Surrogate-model predictions

formula & space group & case & theory & remark & result \\
\hline
m-HfO2 & - & nearest-neighbor Ag_Hf–Se_O pair & surrogate HSE06 & shallow levels aren't counted & (-/3-) level relative to the valence band maximum 2.86 eV \\
4H-SiC & P63mc, hexagonal & defect pair of Ni at an interstitial site and vanadium at an interstitial site & ML-estimated HSE06 & shallow levels aren't counted & (3+/2+) level relative to the valence band maximum 0.46 eV \\